Output of a DFT surrogate for known or invented materials (not calculations):

melt-quenched amorphous N64O36 (density 2.236 g/cm³)
functional: ML-r2SCAN+rVV10
remark: a learned potential made the glass
energy of formation: -0.26 eV atom⁻¹

melt-quenched amorphous C53H47 (at.%, density 1.716 g/cm³)
functional: ML-r2SCAN+rVV10
remark: a learned potential made the glass
energy of formation: 0.11 eV atom⁻¹

Pt(100)/monolayer GeS junction
functional: ML-r2SCAN+rVV10
unrelaxed work of separation W_sep: 3.13 J/m2

(101) NbNa3Se10 surface in P21/c, No. 14
functional: ML-r2SCAN
surface formation energy: 0.17 J/m2

Ca5PtGa2 in I4/mcm, (112) surface
functional: ML-r2SCAN
surface formation energy: 0.66 J/m2

melt-quenched amorphous (Al2O3)0.258(HfO2)0.44(ZrO2)0.302
functional: ML-r2SCAN with HSE06's shift
remark: a learned potential made the glass; this method failed a lab check
predicted optical band gap E_g from the Tauc plot: 5.44 eV

YIr2 on SiGe(001)
functional: ML-r2SCAN with HSE06 band edges
remark: this method failed a lab check
E_c − E_F at the interface: 0.55 eV

Al2Mo3W3O12 in P2/c
functional: ML-r2SCAN
CBM effective mass: 2.59 m0

SnAu4 in I4/m, No. 87
functional: ML-PBEsol
intrinsic resistivity at 300 K: 11.6 uOhm cm

V3Ge/c-BN(110) contact
functional: ML-r2SCAN with HSE06 band edges
remark: this method failed a lab check
E_c − E_F at the interface: 3.10 eV

amorphous B54Hf26Mg17Si3 oxynitride with 25% N
functional: ML-r2SCAN+rVV10
remark: a learned potential made the glass
modulus of elasticity: 100 GPa

film of tetragonal Si3Ge(210) [diamond structure (310)] on tetragonal AgAlS2(101)
functional: ML-r2SCAN+rVV10 with HSE06 band edges
VBM of Si3Ge relative to AgAlS2: 1.64 eV